ML estimates for real and hypothetical materials (not first-principles results).

ML-r2SCAN+D4 run on NiW4S8 (space group P2_12_12, No. 18) finished: r2SCAN-BTE orientationally averaged lattice thermal conductivity at 300 K in the isotopically pure limit = 15.9 W/mK
ML-r²SCAN run on Cs2TiBr4F2 (space group C2/m, No. 12), neutral vacancy on the fluorine sublattice (V_F), F-rich limit finished: energy of formation = 5.19 eV
ML-r²SCAN run on Sc5IrZn4 (space group P4/mmm, No. 123) finished: E_form = -0.56 eV per atom
ML-r2SCAN with HSE06 band edges run on SrSO3 (strontium sulfite) (space group P2_1/m, No. 11), carbon replacing oxygen (C_O) (remark: further charges may be stable) finished: (0/-) thermodynamic transition level above the valence band edge = 3.55 eV
ML-r²SCAN run on PrRa2 (space group P6/mmm), Ra and Pr on each other's sites, charge: 0 finished: formation energy of a close antisite pair = 0.23 eV
ML-r²SCAN run on Co3Rh5Si2 (space group P4/mbm, No. 127), neutral vacancy on the silicon sublattice (V_Si), Si-rich limit finished: energy of formation = 2.96 eV
ML-r2SCAN+rVV10 run on glassy Si0.87Al0.13O0.528N0.938 (remark: a learned potential made the glass) finished: formation energy = -1.69 eV per atom
ML-r2SCAN+U run on Y2CoCrO6 (space group P21/c) finished: effective mass of electrons = 1.99 mₑ
ML-HSE06 run on KBrO3 (potassium bromate) (space group R3m, No. 160) finished: clamped-ion dielectric permittivity ε(∞) = 2.65
ML-r2SCAN with HSE06 band edges run on GdB6 on diamond(001) (remark: this method failed a lab check; 4f levels left out) finished: Φ_Bn = 4.56 eV
ML-r²SCAN run on W (tungsten), dilute solid solution of zirconium finished: heat of solution with respect to the pure elemental solute = 0.12 eV
ML-r2SCAN+rVV10 run on glassy (ZnO)0.791(SiO2)0.139(In2O3)0.07 (remark: a learned potential made the glass) finished: density = 5.29 g/cm^3
ML-r²SCAN run on Zn2Ti2SnO7 (space group Cmcm, No. 63) finished: hole eff. mass = 2.75 mₑ
ML-r2SCAN+rVV10 run on NiGe(111)/Zr(0001) interface (remark: this method failed a lab check) finished: ideal work of separation (W_sep) = 3.75 J/m^2
ML-r2SCAN+rVV10 run on Ta3Al2C(100) (P4_132) on a BAs(110) (F-43m) substrate (remark: this method failed a lab check) finished: separation work = 2.66 J/m^2
ML-r²SCAN run on Y3InN4 (space group P63/mmc) finished: hole eff. mass = 1.02 mₑ
ML-r²SCAN run on Nd10Au3Sb8O10 (space group I4/m, No. 87) finished: plasma frequency = 2.95 eV
ML-r2SCAN+rVV10 with HSE06 band edges run on ML InSe/Ag(111) (remark: this method failed a lab check) finished: Φ_Bn = 0.14 eV
ML-r²SCAN run on K3Cu2O8 (space group R-3m), (10-11) surface finished: work function Φ = 4.00 eV
ML-r²SCAN run on La2Al3 (space group Fdd2, No. 43) finished: plasma frequency = 2.17 eV
ML-r2SCAN+rVV10 with HSE06 band edges run on LiGaO2(100)/Ni(111) interface finished: Φ_Bn = 1.85 eV
ML-r²SCAN run on Pb7Hf(BS3)6 (space group R-3, No. 148), (11-20)-oriented surface finished: ionization energy = 5.43 eV
ML-r²SCAN run on SrCaSi (space group P4/nmm) finished: E_form = -0.49 eV per atom
ML-HSE06 run on LiY2SbO6 (space group R3, No. 146) finished: clamped-ion dielectric permittivity ε(∞) = 3.51